Machine-learned estimates follow: all values approximate what the named method would give, and none is a calculation or measurement. Some random noise has been added.

In this work, the separation energy per unit area (after relaxation, impurity kept on the side that minimizes the energy) for a film of Pt(111) on rutile-type GeO2(110) with an amount of nitrogen equivalent to 0.17 ML at the interface (remark: this method failed a lab check: a work of adhesion's change between two substrates) at the ML-r2SCAN+rVV10 level is 0.75 J/m².
In this work, the film-substrate work of separation (including relaxation, with the impurity remaining on the surface where it is more stable) for Mo(110) on Y2O3(110) with 7.6e14 atoms/cm² of nitrogen between them (remark: this method failed a lab check: a work of adhesion's change between two substrates) at the ML-r2SCAN+rVV10 level is 1.4 J/m².
Estimated work of separation after relaxation for Ag(111)/Mo5Si3(101) with 2.9 atoms of sulfur per square nanometre between film and substrate (remark: not checked against measurements) (ML-DFT-r2SCAN): about 1.13 J/m².
Method: ML-DFT-r2SCAN; property: separation energy per unit area (after relaxation, impurity kept on the side that minimizes the energy); structure: the V(110)/NaF(001) junction incorporating a sheet density of 1.3e15 oxygen atoms per cm² (remark: not checked against measurements); value: 0.23 J/m².
For the relaxed adhesion energy (work per area to split the interface, minimized over which surface keeps the impurity) of Cu(111) on Sc-terminated ScB2(0001) with 10.4 atoms/nm² of fluorine trapped beneath the film (remark: this method has passed no lab check, and failed one on pairs that react), ML-r2SCAN+rVV10 yields 0.3 J/m².
Within ML-r2SCAN+rVV10, the relaxed film-substrate work of separation for the interface between Ti(0001) and TiB(210) containing 7.7 carbon atoms per square nanometre (remark: this method has passed no lab check, and failed one on pairs that react) comes to about 4.4 J/m².
For Ag(111) on rutile-type TiO2(110) with 4.4 atoms/nm² of titanium trapped beneath the film (remark: this method failed a lab check: a work of adhesion's change between two substrates), we find the ML-r2SCAN+rVV10 film-substrate work of separation (including relaxation, with the impurity remaining on the surface where it is more stable) to be about 1.43 J/m².
The short answer is that the ML-r2SCAN+rVV10 relaxed separation work for an overlayer of TiN(001) on TiSi(210) with 0.10 ML of carbon at the buried interface (remark: this method has passed no lab check, and failed one on pairs that react) is 1.7 J/m².
For a system consisting of the Sr(001)-on-YSi(010) interface carrying sulfur at a dose of 9.8e14 cm^-2 (remark: this method has passed no lab check, and failed one on pairs that react), the ML-r2SCAN+rVV10 relaxed separation energy per unit area is 0.4 J/m².
Q: What is the ML-r2SCAN+rVV10 relaxed interfacial work of separation for Ti-terminated Ti2AlC(0001) coated with Pt(111), with a sheet density of 3.5e14 boron atoms per cm² at the boundary (remark: this method has passed no lab check, and failed one on pairs that react)? A: 6.2 J/m².
For the work of separation (relaxed, with the impurity staying on whichever surface gives the lower energy) for Ga(010) on Sr-terminated SrVO3(001) with carbon at a coverage of 0.88 ML between them (remark: this method has passed no lab check, and failed one on pairs that react), the ML-r2SCAN+rVV10 value is 0.71 J/m².
